Estimates, from a fitted model

Table. ML-estimated characteristic Debye temperature [K].
Sc4Pd2S is 282
Rb6AlAs3 is 149
Pd0.21Cu0.79 is 313
GeMo is 483
Tl0.1TePb0.9 is 163
Lu2Pt3Ga4 is 226
Lu0.75Er0.25Al2 is 382
LaIr2As2 (P4/nmm, tetragonal) is 262
NbAgS2 is 249
CeAgP2 is 295
LuCo2B2N is 454
Cr1.11Fe0.1Te2 (P-3, trigonal) is 200
Si2Os2Pd (I4/mmm, tetragonal) is 326
YCoSb3 is 284
Ca2Fe is 227
Ti1.82Ni2Sn1.18 is 360
Be3Ga2Si6O18 is 732
LaFeAsO0.9F0.1 is 315
ScInNi2 is 345
Fe0.9Co0.1 is 440
Sr2Ag2Te3As4 is 191
ErGaAu (P-62m) is 254
Mg0.7Al0.15Li0.09As0.06B2 is 955
YBiSSeO is 224